Q: What does ML-r²SCAN give for Hg2W2O7 [P2/c]?
A: The effective hole mass is 1.68 m0.

Q: What does ML-r2SCAN+U give for Zr4TaAs7F24 [P-1]?
A: The effective hole mass is 2.58 m0.

Task: estimate the ML-r2SCAN+rVV10 result for CsTlVS3 [P-1].
Answer: effective hole mass 4.0 m0

Q: What does ML-r²SCAN give for Sr2Pa2O7 [Imma]?
A: The effective hole mass is 1.74 m0.

Q: What does ML-r²SCAN give for La2Y4Se3N3F3 [P-1]?
A: The effective hole mass is 1.33 m0.

Q: What does ML-r2SCAN+rVV10 give for C14H12SnF2BaSe2 [Cc]?
A: The effective hole mass is 8.0 m0.

Q: What does ML-r2SCAN+U+rVV10 give for Ni(NO3)2·2H2O [P21/c]?
A: The effective hole mass is 6.6 m0.

Task: estimate the ML-r2SCAN+U+rVV10 result for Rb7Li3PuSn3Cl24 [Cm].
Answer: effective hole mass 6.5 m0